Estimated by a model fitted to DFT

ML-HSE06 run on ZrO2 [P42/nmc], Fe migration by the interstitial mechanism, tetragonal, charge +3 finished: migration barrier = 2.1 eV
estimated HSE06 run on β-silicon nitride, carbon interstitial adjacent to tellurium incorporated on the nitrogen sublattice (remark: shallow levels aren't counted) finished: transition level below conduction band (+3/+2) = 5.44 eV
estimated HSE06 run on 3C-silicon carbide, hydrogen interstitial adjacent to gallium incorporated on the carbon sublattice finished: binding energy (positive if they attract) (between neutral defects) = 2.56 eV
ML-predicted HSE06 run on gallium(III) arsenide (GaAs), tellurium incorporated on the arsenic sublattice adjacent to sodium incorporated on the gallium sublattice finished: binding energy (positive if they attract) (Na_Ga(-2) + Te_As(+1) → Na_Ga–Te_As(-1)) = 0.86 eV
surrogate HSE06 run on zinc-blende SiGe [F-43m], vacancy of Si next to interstitial C, an ordered alloy finished: binding energy (positive if they attract) (v_Si(0) + C_i(+1) → v_Si–C_i(+1)) = 2.42 eV
surrogate HSE06 run on bixbyite In2O3 [Ia-3], Ni on In's site next to Se on O's site finished: binding energy (positive if they attract) (Ni_In(-1) + Se_O(+2) → Ni_In–Se_O(+1)) = 2.01 eV
ML-HSE06 run on SnO2 [P42/mnm], Fe migration by the interstitial mechanism, rutile, charge +3 finished: migration barrier = 0.61 eV
ML-estimated r2SCAN run on Ga2O3 [C2/m], Pd migration by the interstitial mechanism, β-phase, charge 0 finished: migration barrier = 0.33 eV